| formula | space group | system | theory | result |
|---|---|---|---|---|
| Al1 Cu1 Sn2 | No. 4 | (0 0 1) slab | ML-r²SCAN | r²SCAN adsorption energy of OH -0.72 eV |
| Al1 Fe2 N6 | No. 150 | (101̄0) slab | ML-r²SCAN | oxygen adsorption energy calculated with the r²SCAN functional 0.57 eV |
| Al3 Fe1 Mn1 Si5 | No. 22 | (1 0 0) slab | ML-r²SCAN | fluorine adsorption energy calculated with the r²SCAN functional -1.77 eV |
| Ti3TcZn2 | P4/mmm | (001) surface | an ML model of the study of adsorption in HSE06+D4 (starting from r2SCAN's structures) | energy of adsorption of hydrogen from D4-corrected HSE06 -0.96 eV |
| BeCHF₂ | No. 164 | (0001) slab | an ML model of the study of adsorption in HSE06+D4 (starting from r2SCAN+rVV10's structures) | E_ads of CO (HSE06+D4) -0.10 eV |
| chalcopyrite CdSiP₂ | - | (1 1 0) slab | ML-RPBE | DFT-RPBE adsorption energy E_ads of C 3.51 eV |
| Lu1 O4 Ta1 | No. 15 | (1 0 0) slab | ML-r²SCAN | fluorine adsorption energy calculated with the r²SCAN functional 1.14 eV |
| Cu1 Ni6 V1 | No. 187 | (0001) slab | ML-BEEF-vdW, on RPBE's structures | energy of adsorption Ead of nitrogen at the BEEF-vdW level -0.36 eV |
| PRu5Sn4 | P4/mmm | (110) surface | ML-r²SCAN | sulfur adsorption energy calculated with the r²SCAN functional -1.74 eV |
| As1 Hf1 P1 Sc1 | No. 129 | (1 0 3) slab | ML-RPBE | DFT-RPBE adsorption energy E_ads of O -0.63 eV |
| YTi2Rh2 | I4/mmm | (001) surface | an ML model of the study of adsorption in HSE06 (starting from r2SCAN's structures) | HSE06 adsorption energy of NH₃ -0.95 eV |
| K2Pd2Sn | R-3m | (0001) surface | ML-RPBE | ΔE_OH* (RPBE) -0.89 eV |